Surrogate-model predictions for known or invented materials (not calculations).

| crystal | space group | system | functional | work function [eV] |
|---|---|---|---|---|
| (110)-oriented W₂Fe₃Pt₄ surface | C2/m, no. 12 | - | ML-r²SCAN | 4.70 |
| (110)-oriented Rh₂TiSi surface | Fm3̄m, no. 225 | - | ML-r²SCAN | 4.30 |
| La2V3Fe2 | P-1 | (111) surface | ML-r²SCAN | 2.83 |
| (112)-oriented Tm₂PbTe surface | I4₁/amd, no. 141 | - | ML-r2SCAN+rVV10 | 3.80 |
| (310)-oriented HfNb₂Se surface | P4₂/n, no. 86 | - | ML-r²SCAN | 3.59 |
| (101̄1)-oriented HfScTa₃Ti₃Al₂N₆ surface | P6₃/mmc, no. 194 | - | ML-r²SCAN | 3.70 |
| Y8FeAg2 | C2/m | (100) surface | ML-r2SCAN+rVV10 | 3.00 |
| (001)-oriented YNi₂In₅ surface | I4̄m2, no. 119 | - | ML-r²SCAN | 3.89 |
| V2FeSi6 | Fddd | (111) surface | ML-r²SCAN | 4.58 |
| (321)-oriented V₆GaSn surface | Pm3̄, no. 200 | - | ML-r²SCAN | 4.03 |
| (331)-oriented BeGe₂ surface | Fm3̄m, no. 225 | - | ML-r²SCAN | 4.59 |
| (221)-oriented Er₂Cu₂Cd surface | P4/mbm, no. 127 | - | ML-r2SCAN+rVV10 | 3.59 |
| (100)-oriented PtSi₂ surface | Cmce, no. 64 | - | ML-r²SCAN | 4.84 |
| (010)-oriented TiSn₂ surface | Fddd, no. 70 | - | ML-r²SCAN | 4.21 |
| (0001)-oriented Sr₃Al₃Si₂ surface | P6₃/mmc, no. 194 | - | ML-r²SCAN | 2.47 |
| (100)-oriented MnIn surface | Pmma, no. 51 | - | ML-r²SCAN | 4.28 |